Fe5 Sc4 Ti1 in P4/mmm by ML-DFT (r2SCAN) => 633 nm reflectance 47.9 %
Ge1 Mn1 V1 W1 in F$\bar{4}$3m by ML-DFT (r2SCAN) => elastic constant C$_{11}$ 322 GPa
Ac1 Rb1 S2 in R$\bar{3}$m by ML-r2SCAN and r2SCAN+rVV10 => ε$_{ionic}$ 6.4
F6 Hg1 Pb2 in P4$_2$/ncm by ML-hybrid DFT (HSE06) => predicted min. direct gap (incl. SOC) 4.31 eV
Au1 Bi2 Pt1 W1 Zn2 in P4/mmm by ML-DFT (r2SCAN) => average elastic wave velocity v$_m$ 1.72 km s⁻¹
Bi1 Dy1 Se1 in P4/nmm by ML-r2SCAN+rVV10 => volume-normalized absorption cross section of a small nanosphere in water (700–1350 nm) 4.47 μm²/μm³
Au5 La2 Pt5 in Pmmm by ML-DFT (r2SCAN) => 633 nm reflectance 59.8 %
Sb5 Sc9 Te9 in P6$_3$/m by ML-r2SCAN+rVV10 => interband ε$_2$ at 1 eV 8.9
PbHfMg2O6 in R3 by ML-DFT (r2SCAN) => largest phonon band gap 42 1/cm
Bi1 Ga3 Mg4 O6 S4 in P$\bar{6}$2m, at 300 kelvin by ML-r2SCAN+rVV10 => heat-capacity-weighted relative anharmonic linewidth (% of phonon frequency) 2.17
Cu5 Ga4 Ge1 in P4/mmm by ML-DFT (r2SCAN) => speed of sound (longitudinal) 4.26 km s⁻¹
CaAl2Te4 in I-4 by ML-r2SCAN+rVV10 => in-plane (ab) hole effective mass 1.52 m_0
Ag3 Au1 O2 in Imm2 by ML-DFT (r2SCAN) => localized surface plasmon resonance quality factor −ε$_1$/ε$_2$ at 633 nm 0.03
Bi2 Ca2 O13 Si4 in C2/c by ML-DFT (r2SCAN) => V/N 13.4 Å³ per atom
As1 Ba1 O6 V1 in P2$_1$/c by ML-DFT (r2SCAN) => DOS-weighted average phonon frequency ω$_{av}$ 387 1/cm
As1 Mn4 N3 Y3 in P1 by ML-DFT (r2SCAN) => elastic constant C$_{44}$ 73.6 GPa
Ba6 Ge9 In1 Pd5 Pt12 in P$\bar{4}$m2 by ML-DFT (r2SCAN) => real part of the dielectric function at 633 nm -4.0
K2 Te6 Ti1 Y2 in C2/m by ML-r2SCAN+rVV10 => predicted min. direct gap (incl. SOC) 0.61 eV
O4 Ta1 Y1 in C2/c, yttrium vacancy (V$_\text{Y}$), at the allowed chemical potentials that minimize its formation energy by ML-r2SCAN with HSE06 band edges (remark: further charges may be stable) => E$_{form}$ at the VBM (q = +2) 3.88 eV
N1 Ni2 Pt2 in I4/mmm by ML-DFT (r2SCAN) => abs(P(E$_F$)) 14.7 %
Ac7 As3 F6 La18 O30 in P$\bar{1}$ by ML-hybrid DFT (HSE06) => predicted band gap with SOC 2.19 eV
Cs2 K1 Ni3 Rh1 Te6 in R$\bar{3}$m by ML-DFT (r2SCAN) => non-SOC r2SCAN band gap 0.54 eV
Gd1 Ir1 S1 Ti1 in P4/nmm by ML-DFT (r2SCAN) => elastic constant C$_{66}$ 81.8 GPa
Br4 F1 Np1 in I4/m by ML-r2SCAN+rVV10 => in-plane (ab) hole effective mass 6.7 m_0